Learned estimates of DFT results for real and hypothetical materials (not calculations)

ML-r2SCAN+rVV10 run on InAl2P3 (Cc) finished: mean κ_lat at 300 K with no phonon–isotope scattering (r2SCAN phonon BTE) = 24.7 W m⁻¹ K⁻¹
ML-r2SCAN+U run on CoCrO₃(120) (Cmm2) finished: valence band maximum below the vacuum level = 5.58 eV
ML-r2SCAN+rVV10 run on CdCl₂ (2L) (remark: this method failed a lab check) finished: separation energy per unit area = 0.181 J m-2
ML-DFT (r2SCAN) run on TaIr deposited on GaSb (110) finished: interfacial energy γ = 1.01 J m-2
ML-DD-r2SCANH with spin-orbit coupling run on Ag₂GeS₃ (Cc) finished: estimated VBM–CBM gap = 1.81 eV
ML-r2SCAN+U and HSE06 run on Cu₂TiO₄ (C2/c) finished: static dielectric constant ε0 = 28.3
ML-r2SCAN+rVV10 with HSE06 band edges run on Co₂FeGa (111)/Bi₂O₃ (111̄) Schottky contact (remark: this method failed a lab check) finished: n-type barrier height = 1.03 eV
ML-DFT (r2SCAN) run on Al2CuLa (P21/m) finished: modulus of elasticity in shear = 41.2 GPa
ML-r2SCAN with HSE06's shift run on amorphous Si₀.₈₇Al₀.₁₃O₀.₃₈₃N₁.₀₃₅ (remark: a learned potential made the glass; this method failed a lab check) finished: estimated optical band gap Eg from the Tauc plot = 4.87 eV
ML-r2SCAN+rVV10 with HSE06 band edges run on RuO₂ (110)/single-layer MoS₂ contact (remark: this method failed a lab check) finished: n-type barrier height = 1.17 eV
ML-r2SCAN+rVV10 run on C₃₂H₃₇BrO₅ (P1) (remark: without LO-TO splitting) finished: top zone-centre optical mode = 3189 cm-1
ML-r2SCAN with HSE06 band edges run on Mg₂SnSiN₄ (Pc), substitutional nickel on the magnesium site (Ni_Mg) (remark: further charges may be stable) finished: (0/1-) CTL above the VBM = 3.22 eV
ML-r2SCAN+rVV10 run on amorphous Ge₂₂Te₆₇Se₁₁ (remark: a learned potential made the glass) finished: E_form = 0.04 eV/atom
ML-HSE06 with spin–orbit coupling run on interface of InGaP (50% In) with In₀.₆₂₅Al₀.₂₅Ga₀.₁₂₅P grown on In₀.₂₅Ga₀.₇₅As(001) (remark: this method failed a lab check) finished: conduction band step from the first layer to the second layer = 0.12 eV
ML-r2SCAN+rVV10 run on Cmcm ScGe(010) on P4mm BaTiO3(110) (remark: this method failed a lab check) finished: work of separation per unit area = 1.66 J m-2
ML-r2SCAN+rVV10 run on amorphous Ga₁₇Hf₆As₆Te₇₁ (remark: a learned potential made the glass) finished: density ρ = 5.63 g/cm^3